Rough figures, taken from calculations and perturbed at random.

The predicted partition energy (inside In0.5Al0.5As less inside InP) for Al- or In-site Sn at the In$_{0.5}$Al$_{0.5}$As-on-InP(001) interface (2D concentration of 1.43×10¹⁴ atoms per cm²), using approximate HSE, is -0.14 eV.
At the approximate r²SCAN level, the partition energy (inside Si0.75Ge0.25 less inside Si) for substitutional C on Ge or Si sites at the Si$_{0.75}$Ge$_{0.25}$/Si(110) interface (2D concentration of 1.19×10¹⁴ atoms per cm²) (remark: the alloy is an ordered stand-in) is -0.01 eV.
For the electron barrier from the first layer into the second for the interface of cadmium selenide with CdSTe (Te content 37.5%), pseudomorphic on GaSb(001), the approximate HSE06 + SOC value is about 0.5 eV.
The approximate r²SCAN functional places the metastable transition level above valence band (0/-1) for N$_{\mathrm{O}}$-N$_{\mathrm{O}}$ in hafnon (HfSiO$_4$) at about 2.4 eV.
Going by approximate r2SCAN (VASP, relaxed, k points: 3), the shift of the electron barrier for Al for Si in plane 4 (site 3, with 4 Si as neighbours) at a contact of amorphous Ti0.50Si0.50 on Si, wide sample 3 should be about 0.28 eV.
The approximate r²SCAN prediction for the energy relative to the main interface site (in place of Al, in the second atomic layer of Al0.25Ga0.75As) of Ge in place of Al or Ga at the interface of Al0.25Ga0.75As on GaAs(001) (1.56×10¹⁴ per cm²) is about 0.03 eV.
For diffusion of interstitial Al in BN (P6$_3$/mmc, #194, hexagonal, q=+1), approximate HSE gives the migration barrier (within the (0 0 1) plane) as about 0.03 eV.
Question: For Zn$_{\mathrm{Ga}}$-v$_{\mathrm{Ga}}$ in 3C-GaP (remark: Zn_Ga–v_Ga(0) can rearrange into a lower defect; the host may rearrange around Zn_Ga–v_Ga(0); Zn_Ga–v_Ga can rearrange into a lower defect; v_Ga can rearrange into a lower defect), what is the binding energy (positive if they attract) (between neutral defects) in approximate HSE? Answer: 1.54 eV.
The approximate r²SCAN prediction for the binding energy (positive if they attract) (Hf_Al(+1) + H_i(-1) → Hf_Al–H_i(0)) of Hf on Al's site next to interstitial H in alpha-Al2O3 (R-3c) is 2.26 eV.
Going by approximate r²SCAN, the upper bound on the migration barrier (in all three dimensions) for Si migration by the vacancy mechanism in ZrO2 (P21/c, monoclinic, on Zr's site, paired with a vacancy of Zr, charge -4) should be 4.9 eV.
The approximate HSE metastable transition level below conduction band (-2/-3) for Y on Hf's site next to a vacancy of O in HfO2 (Pca21) is 0.89 eV.
Approximate r²SCAN lowest energy found relative to the nearest pair (charge -1, 3.23 Å apart) for As on N's site next to Cd on Ga's site in wurtzite GaN (P63mc) (remark: As_N–Cd_Ga can rearrange into a lower defect): about -0.9 eV.
